the PdSb2(111) (Pa-3)/Tl2PtCl6(111) (Fm-3m) contact was studied in ML-r2SCAN+rVV10 with HSE06 band edges (remark: this method failed a lab check), where its n-type Schottky barrier height equals 0.4 eV.